Estimates, from a fitted model

<!-- Ba(CrS2)2 ML-estimated thermal conductivity: 1.28 W/(m K) -->
<!-- PdHfS3 ML-estimated thermal conductivity: 4.55 W/(m K) -->
<!-- CeAgCdAs2 ML-estimated thermal conductivity: 1.10 W/(m K) -->
<!-- NbSe0.61S1.39 ML-estimated thermal conductivity: 5.4 W/(m K) -->